Estimates for ideal, clean interfaces

compound, method, remark, result
L21 Co₂FeAl(111)/rhombohedral RbDyO₂(0001) interface, surrogate r2SCAN+rVV10, this method failed a lab check: work of separation, interface separation energy 0.41 J/m2
Fm-3m Co2MnGa(100) on Pm-3m BaSnO3(100), surrogate r2SCAN+rVV10, this method failed a lab check: work of separation, interface separation energy 2.94 J/m2
P63/m Nb3Se4(10-10) on Pm-3n Mo3Si(100), surrogate r2SCAN+rVV10, -, interface separation energy 2.28 J/m2
cubic ZnGa₂O₄(100)/SnSe(010) (Cmcm) interface, surrogate r2SCAN+rVV10, -, interface separation energy 0.87 J/m2
tetragonal AgInS₂(101)/cubic Xe(110) interface, surrogate r2SCAN+rVV10, -, interface separation energy 0.18 J/m2
hexagonal Tm(10-10)/tetragonal Nb₃Si₂(100) interface, surrogate r2SCAN+rVV10, -, interface separation energy 3.26 J/m2
hexagonal MgB₂(10-10)/tetragonal HfO₂(101) interface, surrogate r2SCAN+rVV10, this method failed a lab check: work of separation, interface separation energy 2.43 J/m2
rhombohedral KErTe₂(0001)/trigonal Pr₂O₃(0001) interface, surrogate r2SCAN+rVV10, -, interface separation energy 0.2 J/m2
tetragonal CdSnP₂(101)/cubic SrZrO₃(110) interface, surrogate r2SCAN+rVV10, -, interface separation energy 0.85 J/m2
Pm-3m SrTiO3(110) on P63/mmc MoS2(0001), surrogate r2SCAN+rVV10, -, interface separation energy 0.32 J/m2
Cmcm HfSi2(010) on Pm-3n Nb3Ge(100), surrogate r2SCAN+rVV10, -, interface separation energy 4.27 J/m2
Tl(0001) on B-ended ReB2(0001) (rhenium diboride structure), surrogate r2SCAN+rVV10, "this method has passed no lab check, and failed one on pairs that react", work of interfacial separation per unit area 1.01 J/m2
zinc-blende BeTe(110)/double perovskite Ca₃WO₆(001) interface, surrogate r2SCAN+rVV10, -, interface separation energy 1.35 J/m2
WC-type MoP(10-11)/tetragonal Na₂HgO₂(001) interface, surrogate r2SCAN+rVV10, this method failed a lab check: work of separation, interface separation energy 1.42 J/m2
WC-type MoP(10-10)/tetragonal WB(001) interface, surrogate r2SCAN+rVV10, -, interface separation energy 2.91 J/m2
Sc(0001) on Ta2Si(101) (CuAl2 structure), surrogate r2SCAN+rVV10, "this method has passed no lab check, and failed one on pairs that react", work of interfacial separation per unit area 3.48 J/m2
hexagonal Mg(0001)/cubic Cu₃Au(110) interface, surrogate r2SCAN+rVV10, -, interface separation energy 2.34 J/m2
cubic DyH₂(111)/monoclinic Ba₂Bi₂O₅(011) interface, surrogate r2SCAN+rVV10, this method failed a lab check: work of separation, interface separation energy 1.24 J/m2
Fm-3m Au(111) on F-43m AgI(110), surrogate r2SCAN+rVV10, this method failed a lab check: work of separation, interface separation energy 0.81 J/m2
tetragonal Cu₂HgGeS₄(110)/tetragonal AgAlS₂(110) interface, surrogate r2SCAN+rVV10, -, interface separation energy 0.96 J/m2
hexagonal SrAgP(10-10)/hexagonal InN(10-10) interface, surrogate r2SCAN+rVV10, -, interface separation energy 0.91 J/m2
P-6m2 ZrTe(11-20) on P-3m1 Sb2Te(0001), surrogate r2SCAN+rVV10, -, interface separation energy 0.91 J/m2
hexagonal NbSe₂(0001)/tetragonal YSi₂(101) interface, surrogate r2SCAN+rVV10, -, interface separation energy 1.34 J/m2
rhombohedral Ba₂PCl(0001)/cubic GaP(111)B interface, surrogate r2SCAN+rVV10, -, interface separation energy 0.39 J/m2
Heusler Co₂MnGe(100)/defect chalcopyrite ZnIn₂Se₄(001) interface, surrogate r2SCAN+rVV10, this method failed a lab check: work of separation, interface separation energy 2.06 J/m2
I41/amd YSi2(001) on I41/amd ScPO4(110), surrogate r2SCAN+rVV10, this method failed a lab check: work of separation, interface separation energy 0.35 J/m2
cubic KZnF₃(100)/orthorhombic Rh₂O₃(100) interface, surrogate r2SCAN+rVV10, -, interface separation energy 1.15 J/m2
Fd-3m PrMg2(111) on Pmmn Cu3Sn(100), surrogate r2SCAN+rVV10, -, interface separation energy 2.13 J/m2
bcc Cs(100)/β′-NbRu(110) interface, surrogate r2SCAN+rVV10, -, interface separation energy 0.82 J/m2
β-K₂SO₄(001)/cubic ZnS(110) interface, surrogate r2SCAN+rVV10, -, interface separation energy 0.28 J/m2
fcc Au(111)/orthorhombic BaCl₂(001) interface, surrogate r2SCAN+rVV10, this method failed a lab check: work of separation, interface separation energy 0.5 J/m2
CsCl-type NdCd(111)/cubic LuRh₂(111) interface, surrogate r2SCAN+rVV10, -, interface separation energy 3.97 J/m2